Machine-learning estimates, not calculations

| formula | symmetry | case | method | remark | result |
|---|---|---|---|---|---|
| wurtzite GaN | - | C_N substitution next to Ca at a Ga site | ML-estimated HSE06 | shallow levels aren't counted | transition level for -1/-2 relative to the VBM 2.37 eV |
| bulk 2H-MoS2 | - | As on the S sublattice immediately neighbouring C at a site normally held by S | ML-estimated HSE06 | - | binding energy (positive if they attract) (Fermi level at the valence band's top) 0.88 eV |
| alpha-quartz SiO2 | - | P in place of one Si atom next to an extra, interstitial H atom | ML-estimated HSE06 | - | binding energy (positive if they attract) (P_Si(+1) + H_i(+1) → P_Si–H_i(+2)) -1.18 eV |
| monoclinic ZrO2 | - | nearest-neighbor pair of Sc substituting for Zr and Ni in place of one Zr atom | ML-estimated HSE06 | - | binding energy (attraction positive) for Ni_Zr(-1) + Sc_Zr(-1) → Ni_Zr–Sc_Zr(-2) -0.05 eV |
| zinc-blende GaAs | F-43m | substitutional Sn on the Ga site as a nearest neighbour of In on the Ga sublattice | ML-predicted HSE06 | - | binding energy (positive if they attract) (between neutral defects) -0.02 eV |
| diamond cubic Si | - | Co_i defect directly beside Au occupying one Si site | ML-predicted HSE06 | - | fixed-charge binding energy for Au_Si(0) + Co_i(+1) → Au_Si–Co_i(+1) 0.65 eV |
| SiGe, ordered as zinc blende (the real alloy is random) | - | interstitial Be directly beside a single S atom replacing Ge | surrogate HSE06 | - | binding energy (positive if they attract) (Fermi level at the valence band's top) -0.14 eV |
| GaSb | - | interstitial Pd atoms with charge 0, zinc-blende | ML-predicted HSE06 | - | migration barrier 0.36 eV |